* Bi7ScO12 [C2/c, No. 15], vacancy-mediated O self-diffusion, ion charge: -2, path: the easiest: ML-HSE06 on a learned potential's paths migration barrier 0.7 eV